Machine-learning estimates, not calculations

LiO(10-12) [P63/mmc] deposited on CsHgF3(110) [Pm-3m] by ML-predicted r²SCAN+rVV10 → work of interfacial separation 1.21 J/m^2
TiSi2(001) [Cmcm] deposited on Y2BiO2(001) [I4/mmm] by ML-predicted r²SCAN+rVV10 → work of interfacial separation 2.15 J/m^2
P4/mmm PdHg(111) on Fm-3m CoSi2(111) by ML-predicted r²SCAN+rVV10 → work of interfacial separation 2.56 J/m^2
Ag(100) [Fm-3m] deposited on ZrS(001) [P4/nmm] by ML-predicted r²SCAN+rVV10 → work of interfacial separation 0.94 J/m^2
Pm-3m Cu3Au(100) on P63/mmc Ta3AlC2(0001) by ML-predicted r²SCAN+rVV10 → work of interfacial separation 4.61 J/m^2
Mo3Ga(100) [Pm-3n] deposited on MgTe(11-20) [P63mc] by ML-predicted r²SCAN+rVV10 (remark: this method failed a lab check: work of separation) → work of interfacial separation 1.52 J/m^2
R3m CsGeI3(11-20) on F-43m TiCoSb(110) by ML-predicted r²SCAN+rVV10 → work of interfacial separation 1.32 J/m^2
TlSbTe2(0001) [R-3m] deposited on Ga2Te5(100) [I4/m] by ML-predicted r²SCAN+rVV10 → work of interfacial separation 0.28 J/m^2
Ir(111) [Fm-3m] deposited on SrPd5(10-10) [P6/mmm] by ML-predicted r²SCAN+rVV10 → work of interfacial separation 3.51 J/m^2
NiAl(110) on CaO(110) (rock salt structure) by ML-predicted r²SCAN+rVV10 (remark: this method failed a lab check: a work of adhesion's change between two substrates) → work of separation (WoS) 1.62 J/m^2
AuSn4(010) [Ccce] deposited on PtGe2(110) [Pnnm] by ML-predicted r²SCAN+rVV10 → work of interfacial separation 1.03 J/m^2
P63mc GaN(10-10) on Fm-3m PbSe(100) by ML-predicted r²SCAN+rVV10 → work of interfacial separation 0.88 J/m^2
V2C(111) [Pbcn] deposited on MgPd(100) [Pm-3m] by ML-predicted r²SCAN+rVV10 → work of interfacial separation 3.63 J/m^2
TmAu(111) [Pm-3m] deposited on ZnS(111)A [F-43m] by ML-predicted r²SCAN+rVV10 (remark: this method failed a lab check: work of separation) → work of interfacial separation 1.85 J/m^2
R-3m SrSn2As2(0001) on I4/mmm Hf3Te2(001) by ML-predicted r²SCAN+rVV10 → work of interfacial separation 0.37 J/m^2
TiAlN2(001) [P4/mmm] [rock salt (100)] deposited on ThNiSn(110) [F-43m] by ML-predicted r²SCAN+rVV10 (remark: this method failed a lab check: work of separation) → work of interfacial separation 1.8 J/m^2